# Estimates from a network trained on simulations for materials that may not exist (not simulated directly)

- Zr<sub>6</sub>VAl<sub>2</sub> in R-3: ML-DFT (r2SCAN) resistivity × MFP, worst axis 31.5 ×10⁻¹⁶ Ω m²